Task: estimate the ML-HSE06 hybrid DFT result for La2Y5Hf6N15 (Cm).
Answer: clamped-ion polarisability 54 Å³ per formula unit

Task: estimate the ML-r2SCAN meta-GGA result for Mg8PdBi2 (C2/m).
Answer: hyperbolic bandwidth 0.00 eV